Throughout this document, values are a machine-learned model's estimates of what the named functional would produce, not calculations or measurements. Some random noise has been added.

Estimated r2SCAN puts the interface segregation energy for a substitutional S atom at the interface of Si(111) with an overlayer of Hf3Si2 (remark: an idealized interface) at -2.2 eV.
The interfacial work of separation that estimated r2SCAN assigns to Cu(111)/LiF(110) (rock salt structure) with O at an areal density of 13.4 nm^-2 between film and substrate (remark: not checked against measurements) is about 0.7 J/m².
For the vacancy-dopant cluster binding energy (amount by which the neutral cluster lies below all its isolated neutral parts) for a vacancy decorated with one Te and one S on adjacent substitutional sites in germanium, the estimated HSE06 value is about 4.40 eV.
Note that the estimated HSE06 binding energy for Cd on the Si sublattice immediately neighbouring a vacant Ge site in SiGe, ordered as zinc blende (the real alloy is random) (remark: all defects neutral) is about 2.2 eV.
The pairwise binding energy that estimated HSE06 assigns to Cl at an interstitial site next to an extra Al atom between lattice sites in La2O3 (P-3m1) (remark: all defects neutral) is 4.2 eV.
Question: For the O interstitial as a nearest neighbour of Y at a site normally held by In in InGaAs2, what is the neutral-pair binding energy (positive when the pair is more stable than its separate neutral parts) in estimated HSE06? Answer: about 0.81 eV.
The estimated r2SCAN+rVV10 number for the work of adhesion (energy per area to part the interface into relaxed surfaces, leaving the impurity where the energy is lower) of the Pd(111)/S-ended Ti2SC(0001) (211 MAX structure) interface with 1.6 F atoms per square nanometre (remark: this method has passed no lab check, and failed one on pairs that react) is 1.4 J/m².
As for La on the Si sublattice adjacent to a single Se atom replacing Ge in SiGe, ordered as zinc blende (the real alloy is random), the pair binding energy (neutral charge states, negative if unbound) with estimated HSE06 comes out at 2.7 eV.
In estimated r2SCAN, the interfacial segregation energy associated with an extra Na atom between lattice sites at the buried interface of LaIr2-covered Ge(001) (remark: an idealized interface) is about -1.81 eV.
The neutral-state binding energy that estimated HSE06 assigns to the nearest-neighbour pair of the Cr_i defect and one Ru atom in an interstitial position in monoclinic ZrO2 is 0.8 eV.
Note on N substituting for O with substitutional S on the O site as its nearest neighbour in rhombohedral LaAlO3: complex binding energy (sum of the two neutral formation energies minus that of the neutral pair) with estimated HSE06 is 0.42 eV.
The table lists the estimated r2SCAN+rVV10 impurity-modified work of separation for an interface holding 1.6 atoms/nm² of S between Be(0001) and Ti-ended TiB2(0001) (aluminium diboride structure) (remark: this method has passed no lab check, and failed one on pairs that react) as 3.3 J/m².
For interstitial Zn and the Ag_Sr substitutional defect on neighbouring sites in SrTiO3 (I4/mcm), we find the estimated HSE06 neutral-pair binding energy (positive when the pair is more stable than its separate neutral parts) to be about 4.3 eV.
Result for substitutional Sb on the Si site in the interfacial region of Ga/Si(111) (remark: an idealized interface), estimated r2SCAN level, segregation energy (final minus initial energy as the dopant leaves the semiconductor interior for the best interface site): about -1.1 eV.
